ML estimates for possibly hypothetical materials (not calculations)

Q: What does ML-DFT (r2SCAN) give for tetragonal MoMgCa2O6 (space group I4/m) (remark: without LO-TO splitting)?
A: The top optical phonon is 824 cm⁻¹.

Task: estimate the ML-r²SCAN+rVV10 result for rhombohedral ordered PbZr0.5Ti0.5O3 (space group R3m) (remark: without LO-TO splitting).
Answer: top optical phonon 786 cm⁻¹

Q: What does ML-DFT (r2SCAN) give for LiBa2Ir (space group R3m) (remark: without LO-TO splitting)?
A: The top optical phonon is 323 cm⁻¹.

Q: What does ML-r²SCAN+rVV10 give for tetragonal ordered In2Ga2Ge0.5Si0.5Te4 (space group P-4) (remark: without LO-TO splitting)?
A: The top optical phonon is 342 cm⁻¹.

Task: estimate the ML-r²SCANh result for monoclinic Cd2Se3O10 (space group P21/c) (remark: without LO-TO splitting).
Answer: top optical phonon 961 cm⁻¹

Q: What does ML-r²SCAN+rVV10 give for LaBiPdS5 (space group P21) (remark: without LO-TO splitting)?
A: The top optical phonon is 403 cm⁻¹.

Task: estimate the ML-r²SCANh result for orthorhombic Gd3LaO6 (space group P212121) (remark: without LO-TO splitting).
Answer: top optical phonon 593 cm⁻¹

Q: What does ML-r²SCAN+rVV10 give for C3H11N6O3PS2 (space group P-1) (remark: without LO-TO splitting)?
A: The top optical phonon is 3613 cm⁻¹.

Q: What does ML-DFT (r2SCAN) give for Ba2SmTaO6 (space group R-3) (remark: without LO-TO splitting)?
A: The top optical phonon is 818 cm⁻¹.

Q: What does ML-DFT (r2SCAN) give for monoclinic Sc3RbO5 (space group C2/m) (remark: without LO-TO splitting)?
A: The top optical phonon is 730 cm⁻¹.

Task: estimate the ML-r²SCAN+rVV10 result for Cu2NiBiP4Se12 (space group P-43m) (remark: without LO-TO splitting).
Answer: top optical phonon 454 cm⁻¹

Q: What does ML-r²SCAN+U give for olivine-type lithium nickel phosphate (remark: without LO-TO splitting)?
A: The top optical phonon is 1131 cm⁻¹.

Task: estimate the ML-r²SCAN+U result for RbInVCl6 (space group P-31c) (remark: without LO-TO splitting).
Answer: top optical phonon 308 cm⁻¹

Q: What does ML-DFT (r2SCAN) give for rhombohedral ordered ScSb0.5P0.5 (space group R-3m) (remark: without LO-TO splitting)?
A: The top optical phonon is 321 cm⁻¹.

Task: estimate the ML-DFT (r2SCAN) result for orthorhombic Mg3GeO (space group Pnma) (remark: without LO-TO splitting).
Answer: top optical phonon 481 cm⁻¹

Task: estimate the ML-r²SCANh result for tetragonal MoLaSbO6 (space group P-421m) (remark: without LO-TO splitting).
Answer: top optical phonon 911 cm⁻¹

Task: estimate the ML-r²SCAN+rVV10 result for RbKFe4S6 (space group Amm2) (remark: without LO-TO splitting).
Answer: top optical phonon 405 cm⁻¹

Task: estimate the ML-r²SCAN+rVV10 result for Y4TeSN2O (space group I41md) (remark: without LO-TO splitting).
Answer: top optical phonon 644 cm⁻¹

Q: What does ML-r²SCAN+U give for tetragonal Fe3MnTi2GeO12 (space group I4122) (remark: without LO-TO splitting)?
A: The top optical phonon is 793 cm⁻¹.

Task: estimate the ML-r²SCAN+rVV10 result for hexagonal Hf3Te4 (space group P63/m) (remark: without LO-TO splitting).
Answer: top optical phonon 190 cm⁻¹

Task: estimate the ML-r²SCANh result for hexagonal Zr3Be2O8 (space group P63mc) (remark: without LO-TO splitting).
Answer: top optical phonon 872 cm⁻¹

Task: estimate the ML-r²SCAN+rVV10 result for RhAsS4 (space group C2/m) (remark: without LO-TO splitting).
Answer: top optical phonon 386 cm⁻¹

Task: estimate the ML-DFT (r2SCAN) result for tetragonal PbSrAs2 (space group I-42d) (remark: without LO-TO splitting).
Answer: top optical phonon 202 cm⁻¹

Q: What does ML-r²SCAN+rVV10 give for monoclinic Ni2SrP6O12 (space group C2) (remark: without LO-TO splitting)?
A: The top optical phonon is 1139 cm⁻¹.

Task: estimate the ML-DFT (r2SCAN) result for monoclinic SrBi2O7B2 (space group C2) (remark: without LO-TO splitting).
Answer: top optical phonon 1365 cm⁻¹

Task: estimate the ML-r²SCAN+U result for hexagonal TlFeO3 (space group P63/mmc) (remark: without LO-TO splitting).
Answer: top optical phonon 639 cm⁻¹

Q: What does ML-DFT (r2SCAN) give for Si49Sn8Ge7 (space group P321) (remark: without LO-TO splitting)?
A: The top optical phonon is 496 cm⁻¹.

Task: estimate the ML-r²SCAN+rVV10 result for Ca7Hf3Cd2Sn7S22 (space group Pmmn) (remark: without LO-TO splitting).
Answer: top optical phonon 360 cm⁻¹

Task: estimate the ML-DFT (r2SCAN) result for cubic RuMg2Ge (space group Fm-3m) (remark: without LO-TO splitting).
Answer: top optical phonon 290 cm⁻¹

Q: What does ML-r²SCAN+U give for rhombohedral CrYSr3O6 (space group R-3c) (remark: without LO-TO splitting)?
A: The top optical phonon is 593 cm⁻¹.

Task: estimate the ML-r²SCAN+rVV10 result for orthorhombic ordered Be3Cd0.5Hg0.5Se4 (space group P212121) (remark: without LO-TO splitting).
Answer: top optical phonon 581 cm⁻¹

Task: estimate the ML-r²SCAN+rVV10 result for monoclinic RbN2H6I (space group C2/c) (remark: without LO-TO splitting).
Answer: top optical phonon 3573 cm⁻¹